* monoclinic K3Mg4CdOF11 (#6): ML-hybrid DFT (HSE06) predicted band-gap energy 4.59 eV
* triclinic C13H21BrMgO (#2): ML-hybrid DFT (HSE06) predicted band-gap energy 4.79 eV
* Fr2KNbF6 (Fm-3m): ML-hybrid DFT (HSE06) predicted band-gap energy 2.21 eV
* C15H18O2 (P-1): ML-DD-r2SCANH with spin-orbit coupling predicted band-gap energy 5.98 eV
* NaMnNiF6 (P312): ML-hybrid DFT (HSE06) predicted band-gap energy 3.43 eV
* triclinic CuSbO3F (#2): ML-hybrid DFT (HSE06) predicted band-gap energy 3.16 eV
* trigonal LaSc2As3 (#164): ML-hybrid DFT (HSE06) predicted band-gap energy 0.00 eV
* monoclinic Tl4NiTeMo2O15 (#14): ML-hybrid DFT (HSE06) predicted band-gap energy 2.73 eV